Estimated by a model fitted to DFT

4H-SiC, Na_C-F_i complex / ML-HSE06 (remark: shallow levels aren't counted) / position of the 0/-1 level above the VBM: 1.81 eV
hexagonal La2O3, interstitial K atom as a nearest neighbour of Ga substituting for O / ML-HSE06 (remark: shallow levels aren't counted) / +1/0 ionization level above the VBM: 3.02 eV
silicon, bismuth on the silicon site paired with a chlorine interstitial / ML-predicted HSE06 (remark: shallow levels aren't counted) / ε(+2/0) − E_V: 0.61 eV
monoclinic HfO2 in P21/c, Lu_Hf-Na_Hf complex / ML-estimated HSE06 (remark: shallow levels aren't counted) / transition level above valence band (0/-1): 0.87 eV
diamond, first-neighbour pair formed by substitutional Be on the C site and one N atom in an interstitial position / ML-HSE06 (remark: shallow levels aren't counted) / transition level above valence band (0/-1): 2.28 eV
diamond-cubic Ge in Fd-3m, H interstitial as a nearest neighbour of F substituting for Ge / surrogate HSE06 (remark: shallow levels aren't counted) / +2/0 ionization level above the VBM: 0.3 eV
monoclinic ZrO2, substitutional B on the Zr site with the Ga_Zr substitutional defect as its nearest neighbour / ML-predicted HSE06 (remark: shallow levels aren't counted) / thermodynamic -2/-4 level above the valence band: 5.2 eV
HfZrO4 in Pc, one La atom in place of a host Hf atom directly beside the Ga_Zr substitutional defect, an ordered alloy / surrogate HSE06 (remark: shallow levels aren't counted) / transition level above valence band (+2/+1): 0.46 eV